# Output of a DFT surrogate for real and hypothetical materials

crystal	symmetry	case	method	energy of formation [eV]
AlGe3N5	Cmc21	neutral Al vacancy defect, Al-rich	ML-r²SCAN	8.76